YLi2S4 [P3m1]
functional: ML-r²SCAN
predicted bandgap energy: 0.0 eV

(0001)-oriented MgNi4Hg3S8 surface [R3], from the bulk band edges
functional: ML-HSE
ionization potential: 6.1 eV

Be8SiSnW2O18 [Pc]
functional: ML-r²SCAN
hole mass: 6 m0

a-Te-Se-Ge-Ga (28 at.% Se, 21 at.% Ge and 19 at.% Ga, balance Te)
functional: ML-HSE
remark: a learned potential made the glass
predicted electronic band gap ignoring tail states: 1.7 eV

amorphous silicon tantalum magnesium yttrium oxide (Ta/(Si+Ta+Mg+Y) = 0.2, Mg/(Si+Ta+Mg+Y) = 0.14, Y/(Si+Ta+Mg+Y) = 0.06)
functional: ML-r²SCAN
remark: a learned potential made the glass
form. energy: -3.0 eV/atom

(01-18)-oriented MgPd5 surface [R32]
functional: ML-r²SCAN
γ_surf: 1.5 J m-2

a-CaSiON (37.4 at.% Ca, 14.5 at.% Si, 11.5 at.% O and 36.6 at.% N)
functional: ML-r²SCAN+rVV10
remark: a learned potential made the glass
volumetric mass density: 2.9 g cm⁻³

cubic Ge(110)/orthorhombic SrZrO3(001) interface
functional: ML-r²SCAN+rVV10 with HSE06 band edges
valence band discontinuity ΔEv (positive if higher in Ge): 4.3 eV